{"formula": "a-In-Sn-Ga-O (cation ratio In:Sn:Ga = 48:41:11)", "xc": "ML-r²SCAN+rVV10", "remark": "a learned potential made the glass", "Young's modulus E [GPa]": 118}
{"formula": "a-Sn–Si–S (5 at.% Sn, 4 at.% Si and 91 at.% S)", "xc": "ML-r²SCAN+rVV10", "remark": "a learned potential made the glass", "Young's modulus E [GPa]": 11.1}
{"formula": "amorphous lanthanum gallium oxide (Ga/(La+Ga) = 0.32)", "xc": "ML-r²SCAN+rVV10", "remark": "a learned potential made the glass", "Young's modulus E [GPa]": 81}
{"formula": "a-ZnSiGaGeOx (Zn:Si:Ga:Ge = 36:33:16:15)", "xc": "ML-r²SCAN+rVV10", "remark": "a learned potential made the glass", "Young's modulus E [GPa]": 76}